Within ML-r²SCAN+rVV10, SnEr2Rb2S6 (space group C2/m, monoclinic) is found to have an energy separation to the next conduction band of 1.89 eV.